Machine-learned estimates follow: all values approximate what the named method would give, and none is a calculation or measurement. Some random noise has been added.

For reference, the surrogate r2SCAN dopant segregation energy for C on a host lattice site at the interface of Si(001) with an overlayer of amorphous Zr0.9Al0.1O1.95 (remark: an idealized interface; a learned potential made the glass) is -1.2 eV.
The surrogate r2SCAN result for the interface segregation energy (lowest-energy interface site minus semiconductor bulk site) of an interstitial Mn atom at the interface of Si(001) with an overlayer of Ir (fcc) (remark: an idealized interface) is about -1.78 eV.
For the best-site segregation energy (interface minus semiconductor interior) of Mg on the Si sublattice at the junction of ErAs (rock salt) and Si(001) (remark: an idealized interface), surrogate r2SCAN yields about -3.6 eV.
The predicted segregation energy (energy change on moving the dopant from inside the semiconductor to its most stable interface site) for interstitial O at the boundary between Si(001) and a film of amorphous Al2O3 (remark: an idealized interface; a learned potential made the glass), using surrogate r2SCAN, is -0.46 eV.
The table lists the surrogate r2SCAN segregation energy (final minus initial energy as the dopant leaves the semiconductor interior for the best interface site) for the amorphous Ta0.7Ga0.3O2.2/Si(001) heterointerface hosting one Au atom in an interstitial position (remark: an idealized interface; a learned potential made the glass) as -1.31 eV.
The surrogate r2SCAN result for the interface segregation energy of one Al atom in place of a host Si atom at the Nb3Ge (A15)/Si(001) interface (remark: an idealized interface) is -1.6 eV.
